Estimated by a model fitted to DFT

monoclinic HfO2, Mn replacing a Hf atom next to a Fe interstitial; ML-predicted HSE06 (remark: shallow levels aren't counted); (-2/-3) level measured from the valence band maximum: 4.98 eV
4H-SiC, Pt on the C sublattice and Ge occupying one Si site side by side; estimated HSE06 (remark: shallow levels aren't counted); transition level above valence band (+2/+1): 0.8 eV
2H-MoS2 (P63/mmc), Fe occupying one Mo site paired with the S interstitial at nearest-neighbour distance; surrogate HSE06 (remark: shallow levels aren't counted); +2/+1 charge-state transition energy above the VBM: 0.19 eV
C (Fd-3m), O on C's site next to interstitial Cr; estimated HSE06 (remark: shallow levels aren't counted); position of the 0/-1 level above the VBM: 3.98 eV